crystal	method	remark	electron barrier from the first layer into the second [eV]
In$_{0.6875}$Al$_{0.3125}$As$_{0.9375}$P$_{0.0625}$/InP on InP(001)	ML-HSE06 + spin-orbit coupling	this method failed a lab check	0.01
In$_x$Al$_{1-x}$As (x = 0.5)/In$_x$Al$_{1-x}$As (x = 0.6875) on In$_{0.9375}$Ga$_{0.0625}$P(001)	ML-HSE06 + spin-orbit coupling	this method failed a lab check	-0.27
Al$_x$Ga$_{1-x}$P (x = 0.8125)/Zn$_{0.75}$Mg$_{0.25}$S$_{0.5}$Se$_{0.5}$ on GaAs(110)	ML-HSE06 + spin-orbit coupling	this method failed a lab check	0.06
In$_{0.5}$Al$_{0.0625}$Ga$_{0.4375}$As/In$_{0.75}$Al$_{0.25}$As$_{0.75}$Sb$_{0.25}$ on In$_{0.875}$Al$_{0.125}$As(001)	ML-HSE06 + spin-orbit coupling	this method failed a lab check	0.21
AlAs$_{1-x}$P$_x$ (x = 0.5)/In$_{0.0625}$Al$_{0.9375}$As$_{0.375}$P$_{0.625}$ on GaAs(001)	ML-HSE06 + spin-orbit coupling	this method failed a lab check	0.00
Zn$_{0.875}$Mg$_{0.125}$S$_{0.9375}$Te$_{0.0625}$/AlAs on AlAs$_{0.5625}$P$_{0.4375}$(001)	ML-HSE06 + spin-orbit coupling	this method failed a lab check	-0.02
In$_{0.75}$Ga$_{0.25}$As$_{0.4375}$P$_{0.5625}$/AlAs$_{1-x}$Sb$_x$ (x = 0.25) on GaAs(001)	ML-HSE06 + spin-orbit coupling	this method failed a lab check	0.34
InAs0.875Sb0.125/In0.625Al0.375As0.8125Sb0.1875 on GaSb(001)	ML-HSE06 + spin-orbit coupling	this method failed a lab check	0.48